Estimates, from a fitted model

For each compound: ML-estimated forbidden gap [eV]; ML-estimated enthalpy of formation from the elements [eV per atom]
Sn3Pr2CaO10 | 4.25, -2.77
YSrClO2 | 5.61, -3.44
GeP2 | 1.47, -0.11
Rb2Nb2BaTe11 | 0.80, -0.70
Ni0.96Fe0.04O | 3.69, -1.27
FeS4 | 1.34, -0.31
FeBr1.8I0.2 | 4.07, -0.78
NbGdCa2O6 (space group P2_1/c) | 4.03, -3.39